Predictions of a model fitted to DFT for real and hypothetical materials (not simulated directly)

According to ML-DFT (r2SCAN), a Nb<sub>3</sub>Tl gate electrode on Al<sub>2</sub>O<sub>3</sub> (remark: a learned potential made the glass; this method failed a lab check) has an effective work function of 4.0 eV.
At the ML-DFT (r2SCAN) level, crystalline PtOs on amorphous HfO2 with 4.5 O/nm² between them (remark: a learned potential made the glass; this method failed a lab check) shows an effective work function of 5.7 eV.